* Ti/6H-SiC (0001): ML-r2SCAN with HSE06 band edges (remark: this method failed a lab check) electron barrier 0.94 eV
* Mg<sub>9</sub>V<sub>7</sub>O<sub>16</sub> (C2/m): ML-r²SCAN shear modulus 123 GPa
* InAs/GaAs<sub>1−x</sub>P<sub>x</sub> (x = 0.0625) heterojunction, coherently strained to (001)-oriented Ge: ML-HSE06+SOC (remark: this method failed a lab check) hole barrier from the first layer into the second 0.36 eV
* Bi<sub>3</sub>Se<sub>4</sub> (R-3m): ML-r2SCAN+rVV10 plasma frequency 3.24 eV
* InTaO4 (P2/c), Mg on In's site: ML-HSE06 (remark: further charges may be stable) transition level above valence band (0/-1) 0.70 eV
* Si<sub>3</sub>Bi<sub>4</sub> (Fdd2), Si vacancy migration, path: the easiest: ML-HSE06 on a learned potential's paths migration barrier 0.74 eV
* In<sub>0.625</sub>Al<sub>0.375</sub>As<sub>0.8125</sub>Sb<sub>0.1875</sub>/In<sub>x</sub>Al<sub>1−x</sub>As (x = 0.875) heterojunction, coherently strained to (110)-oriented InAs: ML-HSE06+SOC (remark: this method failed a lab check) hole barrier from the first layer into the second 0.10 eV
* Na<sub>2</sub>PtO<sub>2</sub> (001) with a ScPtSb (110) overlayer: ML-r2SCAN+rVV10 with HSE06 band edges valence offset (film less substrate) 2.08 eV
* In<sub>0.1875</sub>Ga<sub>0.8125</sub>As<sub>0.3125</sub>Sb<sub>0.6875</sub>/In<sub>0.4375</sub>Al<sub>0.5625</sub>As<sub>0.4375</sub>Sb<sub>0.5625</sub> heterojunction, coherently strained to (001)-oriented GaSb: ML-HSE06+SOC (remark: this method failed a lab check) hole barrier from the first layer into the second 0.37 eV
* Sn<sub>0.12</sub>Bi<sub>0.1</sub>Sb<sub>0.19</sub>Se<sub>0.59</sub> glass: ML-r²SCAN (remark: a learned potential made the glass) static dielectric constant 31.1
* glassy Co<sub>0.81</sub>W<sub>0.07</sub>B<sub>0.12</sub>: ML-r²SCAN (remark: a learned potential made the glass) formation energy 0.12 eV/atom
* TcMn<sub>7</sub>O<sub>12</sub> (Im-3), neutral Tc vacancy, at the Tc-rich extreme: ML-r2SCAN+U defect formation energy 3.77 eV